Within ML-r2SCAN, Y3Pt5Si (Imma) is found to have an elastic constant C12 of 111 GPa.

Ga8H10O5 (P21) was studied in ML-r2SCAN+rVV10, where its elastic constant C12 equals 16 GPa.

Ca2Co6P5 (I4/mmm) was studied in ML-r2SCAN, where its elastic constant C12 equals 64 GPa.

BeB2SiN4 (I-42m) was studied in ML-r2SCAN, where its elastic constant C12 equals 168 GPa.

Within ML-r2SCAN, ScNb2Sn3 (Cmmm) is found to have an elastic constant C12 of 76 GPa.

Within ML-r2SCAN+U, LaMnWO6 (Cc) is found to have an elastic constant C12 of 110 GPa.

Hf2TaAl9 (P4/mmm) was studied in ML-r2SCAN, where its elastic constant C12 equals 80 GPa.

Within ML-r2SCAN, EuAlPd4Ru (Imm2) is found to have an elastic constant C12 of 102 GPa.

Ba9Ta4Sn3Ir2O27 (P-3m1) was studied in ML-r2SCAN, where its elastic constant C12 equals 104 GPa.

Within ML-r2SCAN+rVV10, BaZrVPO8 (P-3m1) is found to have an elastic constant C12 of 96 GPa.

NiSbF6 (Fm-3m) was studied in ML-r2SCAN, where its elastic constant C12 equals 33 GPa.

K2ScBe2SnAu3 (I4mm) was studied in ML-r2SCAN, where its elastic constant C12 equals 35 GPa.

Within ML-r2SCAN+U, ZnIn2TiO6 (P1) is found to have an elastic constant C12 of 144 GPa.

Within ML-r2SCAN+rVV10, NaSi2SnP3Au2 (P-1) is found to have an elastic constant C12 of 34 GPa.

UCoSi3 (I4mm) was studied in ML-r2SCAN, where its elastic constant C12 equals 79 GPa.

Zr4Sc11Mn2Au3 (Immm) was studied in ML-r2SCAN, where its elastic constant C12 equals 54 GPa.

Mg2Sn5Bi2Se11 (Fd-3m) was studied in ML-r2SCAN, where its elastic constant C12 equals 42 GPa.

FePtSi (Pnma) was studied in ML-r2SCAN, where its elastic constant C12 equals 157 GPa.

Nb3ZnIn2W6 (P-4) was studied in ML-r2SCAN, where its elastic constant C12 equals 149 GPa.

Within ML-r2SCAN, Rb2BaDy6CoSi2S16 (C2) is found to have an elastic constant C12 of 30 GPa.

Ba2CuGa3 (Cm) was studied in ML-r2SCAN, where its elastic constant C12 equals 24 GPa.

Within ML-r2SCAN, Mg2Ni2In3 (C2/m) is found to have an elastic constant C12 of 54 GPa.

Within ML-r2SCAN, MoCr3Pd4 (P4/mmm) is found to have an elastic constant C12 of 76 GPa.

Within ML-r2SCAN, LaScGa2 (Pnma) is found to have an elastic constant C12 of 41 GPa.